Machine-learning estimates for real and hypothetical materials:

MgZn3S4 [I-42m], Gd on Zn's site
functional: ML-r²SCAN with HSE06 band edges
remark: further charges may be stable; 4f levels left out
(+1/0) defect level below the bottom of the conduction band: 0.1 eV

CaZnO<sub>2</sub> [Pna2<sub>1</sub>], nitrogen-for-oxygen substitution
functional: ML-r²SCAN with HSE06 band edges
remark: further charges may be stable
(+1/0) defect level below the bottom of the conduction band: 3.0 eV